Within ML-HSE, AlZn15Te2RuO22 (space group P321) is found to have a predicted energy gap of 1.72 eV.